Rough figures, taken from calculations and perturbed at random.

Going by approximate r²SCAN, the three-dimensional migration energy for interstitial Fe (Feᵢ) diffusion in bixbyite indium oxide (q=+2, unpaired electrons: 4) should be about 0.8 eV.
Using approximate PBE0, we find that the (+5/+4) defect level above the top of the valence band for a nearest-neighbor N(O)–Si(Y) pair in cubic yttrium oxide (remark: N_O–Si_Y(+5) has rearranged away from the named sites; N_O–Si_Y(+5) may not be converged) is about 0.98 eV.
The predicted (-1/-2) defect level above the top of the valence band for a nearest-neighbor B(C)–B(C) pair in 4H-silicon carbide, using approximate HSE06, is 1.90 eV.
Approximate r²SCAN interface segregation energy E_seg with respect to bulk Si for the Si₀.₅Ge₀.₅/Si(111) heterojunction with S on an interfacial Ge or Si site (0.65×10¹⁴ per cm²) (remark: the alloy is an ordered stand-in): 0.0 eV.
With the approximate r²SCAN functional, the three-dimensional migration energy for Co-vacancy-assisted migration of Co-site Ru in fluorite-type cobalt disilicide works out to about 2.2 eV.
